Crystal	Symmetry	Case	Theory	IP [eV]
rhombohedral CuAg3S2	R32, no. 155	(02-21) slab, from the bulk band edges	ML-r²SCAN	5.57
trigonal RhInRb2O4	P-3m1, no. 164	(10-14) slab, from the bulk band edges	ML-r²SCAN	3.22
tetragonal CoSbO4	I41md, no. 109	(110) slab, from the bulk band edges	ML-r²SCAN+U	8.01
MgNiInTaO6	P-1	(1-14) surface, from the bulk band edges	ML-r²SCAN	6.89
YAlZn3BiPS6	P21	(10-1) surface, from the bulk band edges	ML-r²SCAN+rVV10	5.86
tetragonal ordered Zr0.5Ti0.5O2	I41/a, no. 88	(001) slab, from the bulk band edges	ML-r²SCAN	7.90
orthorhombic In4Hf2TeO13	Cmmm, no. 65	(021) slab, from the bulk band edges	ML-r²SCAN+U	7.22
orthorhombic HgCdZn8S10	Cmcm, no. 63	(010) slab, from the bulk band edges	ML-HSE06	6.55